Output of a DFT surrogate for possibly hypothetical materials:

formula & symmetry & case & theory & remark & result \\
\hline
amorphous Al52Se42La6 oxynitride with 8% N & - & - & an ML model of a learned potential & - & mass density 3.62 g/cc \\
PdSnTeO6 & P321 & - & ML-r2SCAN+U & without LO-TO splitting & maximum zone-center phonon frequency (no LO-TO splitting) 717 cm-1 \\
junction between In$_{0.375}$Al$_{0.0625}$Ga$_{0.5625}$P and Zn$_{0.875}$Cd$_{0.125}$S$_{0.25}$Se$_{0.75}$ grown on GaAs(001) & - & - & ML-HSE06 + spin-orbit coupling & this method failed a lab check & E$_{c}$(second layer) - E$_{c}$(first layer) -0.26 eV \\
a-Te$_{0.57}$Si$_{0.28}$Ge$_{0.15}$ & - & - & ML-r2SCAN+rVV10 & a learned potential made the glass & Young's modulus 21.9 GPa \\
cubic ZnS(110)/Na$_{2}$HgO$_{2}$(110) interface & - & - & ML-r2SCAN+rVV10 & this method failed a lab check & ideal work of separation (W$_{sep}$) 0.62 J/m^2 \\
SrCN2 & R-3m & interstitial N, in the growth that favours it most & ML-r2SCAN with HSE06 band edges & further charges may be stable & formation energy with the Fermi level at midgap 4.67 eV \\
MoSi$_{2}$(001)/monoclinic HfZrO$_{4}$(001) [ferroelectric hafnia (100)] contact & - & - & ML-r2SCAN+rVV10 with HSE06 band edges & this method failed a lab check & n-type barrier height 1.35 eV \\
Mg$_{2}$Pt$_{3}$O$_{8}$ & P4$_{3}$32 & - & ML-HSE06+D3 & - & estimated band-gap energy 3.31 eV \\
rhombohedral Al$_{2}$O$_{3}$(01$\bar{1}$2)/ZnO$_{2}$H$_{2}$(101) interface, coincidence cell 2 & - & - & ML-r2SCAN+rVV10 & this method failed a lab check & ideal work of separation (W$_{sep}$) 1.62 J/m^2 \\
amorphous Hf62Si38 oxynitride with 35% N & - & - & ML-r2SCAN+rVV10 & a learned potential made the glass & mass density 7.31 g/cc \\
amorphous Ge29Se61Te10 & - & - & ML-r2SCAN+D3 & a learned potential made the glass & formation energy E$_{f}$ -0.14 eV per atom \\
LaRuSn & P$\bar{6}$2m & - & ML-r²SCAN & - & plasma frequency ω$_{p}$ 2.37 eV \\
amorphous 37.9Ta$_2$O$_5$–42.8TiO$_2$–19.3SrO (mol%) & - & - & ML-r2SCAN+rVV10 & a learned potential made the glass & mass density 6.34 g/cc \\
La$_{7}$Be$_{16}$Ni$_{2}$Rh$_{7}$ & Pm$\bar{3}$m & - & ML-r²SCAN & - & K$_{0}$ 96 GPa \\
CaMg$_{3}$Cd$_{2}$Bi$_{4}$ & C2/m & - & ML-r2SCAN+rVV10 & - & estimated band-gap energy 0.00 eV \\
a-Te$_{0.52}$Ge$_{0.3}$Si$_{0.09}$As$_{0.09}$ & - & - & an ML model of a learned potential & - & mass density 5.02 g/cc \\